Estimated by a model fitted to DFT

Compound & Symmetry & System & Functional & Result \\
\hline
GeO2 & P42/mnm & Nb migration by the interstitial mechanism, rutile, charge +4 & ML-HSE06 & diffusion barrier 1.6 eV \\
ZnS & - & Br atom at an interstitial site, q = +1, zinc-blende & ML-r2SCAN & rate-limiting migration barrier 0.58 eV \\
GaSb & F-43m & interstitial Au with charge -1, zinc-blende & ML-estimated HSE06 & migration barrier 0.71 eV \\
C & Fd-3m & As on C moving with a neighbouring V_C, q = +2, diamond-cubic & ML-HSE06 & kinetic barrier to long-range diffusion 8.88 eV \\
ZnTe & F-43m & sulfur migration by the interstitial mechanism, zinc-blende, charge +2 & estimated HSE06 & activation energy for migration 0.79 eV \\
MoS2 & - & Al atom at an interstitial site in charge state -1, bulk 2H & ML-r2SCAN & energy barrier for diffusion (excluding formation) 1.28 eV \\
Ga2O3 & C2/m & diffusing P interstitials in charge state +1, β-phase & estimated HSE06 & activation energy for migration 1.01 eV \\
SiC & - & S_C with a neighbouring V_C [-2], 4H & surrogate HSE06 & diffusion barrier 3.82 eV \\
GaAs & F-43m & W_Ga + V_Ga complex, q = -2, zinc-blende & ML-predicted r2SCAN & activation energy for migration 2.26 eV \\
GaN & P63mc & migration of interstitial manganese, wurtzite, charge 0 & ML-predicted r2SCAN & migration enthalpy 0.83 eV \\
HfZrO4 & Pc & Ta migration by the interstitial mechanism, ordered ferroelectric, charge +3 & ML-estimated HSE06 & rate-limiting migration barrier 2.36 eV \\
InP & - & Pt(i) in charge state +2, zinc-blende & ML-estimated HSE06 & hopping barrier for long-range diffusion 1.11 eV \\
CdTe & F-43m & P on interstitial sites, q = +1, zinc-blende & ML-estimated r2SCAN & rate-limiting migration barrier 0.59 eV \\
bulk hexagonal BN & - & K interstitial [+1] & surrogate r2SCAN & migration energy 0.31 eV \\
WS2 & P63/mmc & Ta migration by the interstitial mechanism, bulk 2H, charge +5 & ML-r2SCAN & long-range migration barrier 1.5 eV \\
LaAlO3 & R-3c & Ca interstitial with charge +2, rhombohedral & ML-predicted r2SCAN & rate-limiting migration barrier 1.61 eV \\
anatase TiO2 & - & P_Ti with a neighbouring V_Ti carrying total charge -3 & estimated r2SCAN & migration enthalpy 2.58 eV \\
Al2O3 & C2/m & interstitially diffusing Re [+2], θ-phase & estimated r2SCAN & diffusion barrier 1.12 eV \\
rock-salt MgO & - & Ba interstitial carrying total charge +2 & estimated r2SCAN & migration barrier 2.46 eV \\
SiO2 & P3221 & Re_int carrying total charge +3, α-quartz & ML-estimated r2SCAN & energy barrier for diffusion (excluding formation) 1.24 eV \\
fluorite-type NiSi2 & - & W_Ni + V_Ni complex & ML-r2SCAN & migration enthalpy 3.46 eV \\
ZrO2 & P21/c & Cd_i carrying total charge +2, monoclinic & surrogate HSE06 & rate-limiting migration barrier 2.35 eV \\
GaP & F-43m & -3 state of the Y_Ga-V_Ga pair, zinc-blende & ML-predicted r2SCAN & migration enthalpy 2.34 eV \\